Surrogate-model predictions

Task: estimate the ML-estimated HSE06 result for Mn on W's site next to interstitial H in 2H-WSe2 in P63/mmc (remark: shallow levels aren't counted).
Answer: ε(+2/+1) above the valence band maximum 0.06 eV

Q: What does ML-estimated HSE06 give for the La_Zn-Sn_Zn pair in ZnTe in F-43m?
A: The binding energy evaluated at mid-gap is 0.16 eV.

Task: estimate the ML-estimated HSE06 result for substitutional Mo on the Zr site as a nearest neighbour of one La atom in place of a host Zr atom in monoclinic ZrO2 in P21/c (remark: shallow levels aren't counted).
Answer: +1/0 level relative to the VBM 2.94 eV

Q: What does surrogate r2SCAN give for the Pd interstitial [+1] in ZnS in F-43m (zinc-blende)?
A: The migration barrier is 0.37 eV.

Task: estimate the estimated HSE06 result for the 1NN complex of one La atom in place of a host Al atom with Ca occupying one Al site in wurtzite AlN (remark: shallow levels aren't counted).
Answer: transition level above valence band (+2/+1) 0.19 eV

Q: What does ML-HSE06 give for a nearest-neighbor pair of substitutional Li on the Zn sublattice and As substituting for O in wurtzite ZnO?
A: The fixed-charge binding energy (q = 0) is 1.14 eV.

Task: estimate the ML-estimated HSE06 result for the 1NN complex of the K interstitial with the F_O substitutional defect in polar orthorhombic HfO2.
Answer: binding energy (positive if they attract) (between neutral defects) 1.01 eV

Q: What does ML-predicted HSE06 give for interstitially diffusing Ru, q = +1 in BAs (zinc-blende)?
A: The migration enthalpy is 2.02 eV.